Estimates, from a fitted model

# ML-estimated volume per atom V₀ [Å^3]; ML-estimated melting point [K]; ML-estimated Debye temperature Θ_D [K]
Ca2ZnSi2S6O: 20.9, 1298, 350
Sc3In0.2Tl0.8B: 19.35, 1594, 356
BaLi3SiPO7: 11.30, 1475, 514
Zr3Ge2: 19.36, 2519, 380
Cs0.98K0.02Sr2SnSe4Br: 32.6, 1236, 171
CdHg2MoO6: 14.65, 1050, 211
Cs6H3ISe2: 37.4, 771, 116
Ba3Bi6SrS13: 26.9, 1235, 203
Al4MgTi4O6: 11.32, 1992, 660
Hf0.93B0.5Te1.5: 23.7, 1740, 203
GePb2O4: 17.07, 1067, 224
AgMg2AlS4: 21.8, 1447, 310
SrLaV3I4Br: 30.3, 1275, 174
InEr3Sb: 27.0, 1898, 234
S2SeO2Br2: 24.3, 344, 154
EuZnGa5: 19.90, 921, 275